Approximate values from a learned model for materials that may not exist (not calculations)

| crystal | space group | functional | effective mass of a hole (m*h) [mₑ] |
|---|---|---|---|
| LiIn₃As₂Te₂ | R3, no. 146 | ML-HSE06 + spin-orbit coupling | 0.48 |